In place of calculations or measurements, all entries below give a machine-learned model's estimate of what the named method would yield. Some random noise has been added.

For the pairwise binding energy for a complex of substitutional Sr on the Si site and Hf substituting for Ge at nearest-neighbour separation in SiGe (F-43m) (remark: all defects neutral), the ML-HSE06 value is about 2.2 eV.
ML-r2SCAN+rVV10 film-substrate work of separation (including relaxation, with the impurity remaining on the surface where it is more stable) for polar orthorhombic hafnia-type ZrO2(100) coated with Ag(001), with a sheet density of 8.7e14 C atoms per cm² at the boundary (remark: this method failed a lab check: a work of adhesion's change between two substrates): 0.3 J/m2.
The ML-r2SCAN result for the segregation energy (dopant energy at the best interface site minus that inside the semiconductor) of substitutional Zn at the junction of ZrGe2 and Ge(110) (remark: an idealized interface) is -0.7 eV.
The table lists the ML-r2SCAN segregation energy (energy change on moving the dopant from inside the semiconductor to its most stable interface site) for substitutional Al on the Ge site at an interface site in the Er3Si5/Ge(001) stack (remark: an idealized interface) as -1.0 eV.
ML-r2SCAN | a single Pd interstitial at the ZrGe2 (C49)/SiGe(001) interface (remark: an idealized interface) | solute segregation energy (energy with the dopant at its preferred interface site less that with it in the semiconductor) | about -1.7 eV
Based on ML-r2SCAN+rVV10, the separation energy per unit area (after relaxation, impurity kept on the side that minimizes the energy) for Pt(111) on tetragonal zirconia-type ZrO2(001) with 9.0 atoms of N per square nanometre between them (remark: this method failed a lab check: a work of adhesion's change between two substrates) is estimated at about 0.3 J/m2.
System: Ge occupying one La site with the Te_O substitutional defect as its nearest neighbour in La2O3 (P-3m1); functional: ML-HSE06; neutral-state binding energy: 1.31 eV.
The binding energy obtained with ML-HSE06 for the nearest-neighbour pair of Cr substituting for Zr and an empty O lattice site in zircon, ZrSiO4 (remark: all defects neutral) is about 3.4 eV.
For a system consisting of the Pd2Ge/Si(111) heterointerface hosting the In_Si substitutional defect (remark: an idealized interface), the ML-r2SCAN dopant segregation energy (best interface site relative to the semiconductor interior, negative if the interface is preferred) is about -1.5 eV.
